Estimated by a model fitted to DFT

According to ML-hybrid DFT (HSE06), iron at an interstitial site next to a lanthanum dopant on a hafnium site (Fe$_{i}$–La$_{Hf}$) in monoclinic HfO$_2$ (P2$_1$/c) has a complex binding energy (energy cost of separating the pair) for Fermi level at the host's own trapped hole's level of 0.32 eV.